Task: estimate the ML-DFT (r2SCAN) result for orthorhombic Mn2FeBP (No. 47).
Answer: formation energy -0.36 eV atom⁻¹